Estimates, from a fitted model

ML-estimated band gap [eV]:
Pr2.4Sm0.6WO6Cl3 | 3.47
HZn2B3S7 | 3.38
DyTb2Cs3Te6 | 2.07
LiAlBr4O12 | 5.28
AgCoSe2 | 0.42
Zr0.7Ti0.3O2 | 3.78
Ir2CdO6 | 0.28
Sr3Ga2Cl2O4.97Te0.03 | 4.12
Ba2Au2O5 | 2.18
In2Sn4I3 | 1.19
GaNaS2 | 3.55
BaCeCu0.94Mn0.06O3 (space group Pnma) | 2.38
NaBi3(ClO2)2 | 3.14
AgCeRbS3 | 1.84
Ag4Nd4Rb2S9 | 2.23
Mn0.5Zn0.5In2PbS5 | 1.72
InAgSb4S8 | 1.52
K3B3H2O7 | 6.38
SnAg8MgSe7 | 0.97
Rb3SH | 3.50
Ba0.1Sr1.9ZnWO6 | 3.65
Hf2LiAs3O12 | 5.28
WGaErTb6S15 | 1.90
Sm0.9NaGd0.1Te2 | 1.94